- Pt₃Sn/AlGaSb₂(001) metal-semiconductor junction: ML-DFT (r2SCAN) interface energy per unit area -0.56 J/m2
- ErH₂/InAlAs₂(110) metal-semiconductor junction: ML-DFT (r2SCAN) interface energy per unit area 0.15 J/m2
- MoNi4 on SiGe(110): ML-DFT (r2SCAN) interface energy per unit area -0.22 J/m2
- ScGa/H-terminated diamond(001) metal-semiconductor junction: ML-DFT (r2SCAN) interface energy per unit area 1.51 J/m2
- ScCu₂Ga/4H-SiC(0001) metal-semiconductor junction: ML-DFT (r2SCAN) interface energy per unit area 1.22 J/m2
- ZrGa₂/AlGaAs₂(110) metal-semiconductor junction: ML-DFT (r2SCAN) interface energy per unit area 0.90 J/m2
- Pt₃Sn/Ga₂AsSb(110) metal-semiconductor junction: ML-DFT (r2SCAN) interface energy per unit area -0.05 J/m2
- NbCr2 on diamond(001): ML-DFT (r2SCAN) interface energy per unit area 3.52 J/m2
- Sc₅Si₃/AlN(101̄0) metal-semiconductor junction: ML-DFT (r2SCAN) interface energy per unit area 1.51 J/m2
- Pt on GaP(001): ML-DFT (r2SCAN) interface energy per unit area -0.78 J/m2
- Lu₃Si₅/AlGaAs₂(110) metal-semiconductor junction: ML-DFT (r2SCAN) interface energy per unit area 0.08 J/m2
- Ca₂In/3C-SiC(001) metal-semiconductor junction: ML-DFT (r2SCAN) interface energy per unit area 1.48 J/m2
- PtAl2 on N-terminated diamond(110): ML-DFT (r2SCAN) interface energy per unit area 4.88 J/m2
- Er₃Si₅/CdTe(001) metal-semiconductor junction: ML-DFT (r2SCAN) interface energy per unit area -0.01 J/m2
- VIr₃/AlP(001) metal-semiconductor junction: ML-DFT (r2SCAN) interface energy per unit area 0.99 J/m2
- TaMoN on c-BN(110): ML-DFT (r2SCAN) interface energy per unit area 2.64 J/m2
- ErAs on Si(111): ML-DFT (r2SCAN) interface energy per unit area 0.85 J/m2
- ScNi₂Ga/diamond(111) metal-semiconductor junction: ML-DFT (r2SCAN) interface energy per unit area 2.83 J/m2
- ScIr₂/ZnTe(001) metal-semiconductor junction: ML-DFT (r2SCAN) interface energy per unit area 0.51 J/m2
- ScCu₂Ga/Ga₂AsP(001) metal-semiconductor junction: ML-DFT (r2SCAN) interface energy per unit area 0.11 J/m2
- Hf₂Cu/CdS(0001̄) metal-semiconductor junction: ML-DFT (r2SCAN) interface energy per unit area -0.94 J/m2
- YRh₅/c-BN(001) metal-semiconductor junction: ML-DFT (r2SCAN) interface energy per unit area 2.95 J/m2
- Tl/ZnO(101̄0) metal-semiconductor junction: ML-DFT (r2SCAN) interface energy per unit area 0.91 J/m2
- WIr on c-BN(001): ML-DFT (r2SCAN) interface energy per unit area 4.41 J/m2